Estimates, from a fitted model

Columns: ML-estimated bulk modulus [GPa]; ML-estimated Young's modulus [gigapascals]; ML-estimated shear modulus G [GPa]; ML-estimated Debye temperature θ_D [K]
Sm1.7Bi0.3Ir2O7, 194 182 68 374
Cd0.08Ca0.92F2, 85 104 41.1 483
Ba2LaO4, 80 94 35.8 296
Ti3Si0.27Ge0.73C2, 179 317 133 730
NaScSi3O8, 75 109 43.6 574
VCo, 199 187 71 415
Ce9Ir4O24Rb, 151 147 55 348
O8OsPt3, 263 213 80 369